A fitted model's guesses for real and hypothetical materials (not calculations)

At the ML-r2SCAN+rVV10 level, the (001) facet of C7H6AgF3N4O3S in P21 shows a surface energy of 0.18 J/m².

At the ML-r2SCAN+U level, LaCrO4Cl in C2/m shows an estimated band gap of 1.92 eV.

At the ML-r2SCAN+U level, Mg3CrTi2O9 in P-3m1 (remark: without LO-TO splitting) shows a top optical phonon of 807 cm⁻¹.

According to ML-r2SCAN+rVV10, a-Ge10P20Te70 (at.%) (remark: a learned potential made the glass) has a formation energy of 0.13 eV/atom.

At the ML-r2SCAN+rVV10 level, the (001) facet of IrTiTe4 in P2/m shows a surface energy of 0.21 J/m².

At the ML model of the study of adsorption in HSE06 (starting from r2SCAN's structures) level, the (041) facet of Ca9Hg2SbIrPd5Pt2 in Cmmm shows an adsorption energy of NH3 by HSE06 of -0.77 eV.

According to ML-r2SCAN+rVV10, ScPSe2S2 in P-1 has a mean electron mass of 1.05 electron masses.

At the ML-r2SCAN+rVV10 level, bilayer LiIO2 (remark: this method failed a lab check) shows a work of separation of 0.415 J/m².

According to ML-r2SCAN+rVV10, BaZrN2(001) [P4/nmm] on Sr3Ti2O7(001) [I4/mmm] (remark: this method failed a lab check) has a work of separation of 1.10 J/m².

At the ML-RPBE level, the (100) facet of Rh2Co8Zn3TaZr2 in I-4m2 shows an adsorption energy of N by RPBE of -1.21 eV.

At the ML-r2SCAN+D4 level, the (100) facet of AcSi2 in I41/amd shows a work function of 3.46 eV.

According to ML-r2SCAN+rVV10, MgLi5SbTe2 in Imm2 has an estimated band gap of 1.90 eV.